Properties predicted by machine learning for materials that may not exist (not first-principles results)

compound & symmetry & theory & result \\
\hline
Cs$_{2}$TlC$_{24}$ & Pm, no. 6 & ML-r2SCAN, quasi-harmonic to first order & mean linear thermal expansion coefficient at 300 K from r2SCAN 10 10⁻⁶/K \\
CrCoNiGa & F-43m, no. 216 & ML-r²SCAN & direction-averaged coefficient of linear thermal expansion (CLTE) at 300 K 11 10⁻⁶/K \\
vanadium pentoxide (V$_{2}$O$_{5}$) & I-42d, no. 122 & ML-r2SCAN, quasi-harmonic to first order & mean linear thermal expansion coefficient at 300 K from r2SCAN 10 10⁻⁶/K \\
LaY$_{9}$GaAg$_{9}$ & P1, no. 1 & ML-r²SCAN & direction-averaged coefficient of linear thermal expansion (CLTE) at 300 K 13 10⁻⁶/K \\
copper cadmium tin selenide (Cu$_{2}$CdSnSe$_{4}$) & I-4, no. 82 & ML-r²SCAN & direction-averaged coefficient of linear thermal expansion (CLTE) at 300 K 9 10⁻⁶/K \\
Sr$_{6}$HfO$_{8}$ & Fm-3m, no. 225 & ML-r2SCAN, quasi-harmonic to first order & mean linear thermal expansion coefficient at 300 K from r2SCAN 11 10⁻⁶/K \\
Y$_{2}$AgAl & Fm-3m, no. 225 & ML-r2SCAN, quasi-harmonic to first order & mean linear thermal expansion coefficient at 300 K from r2SCAN 13 10⁻⁶/K \\
MgSn$_{20}$Ge$_{3}$Se$_{24}$ & P31m, no. 157 & ML-r²SCAN & direction-averaged coefficient of linear thermal expansion (CLTE) at 300 K 15 10⁻⁶/K \\